ML-r2SCAN meta-GGA predicts that cubic Pt$_{2}$AlAuTi$_{4}$ (Im$\bar{3}$m) has an imaginary dielectric function ε$_{2}$ (interband only) at 3 eV of 12.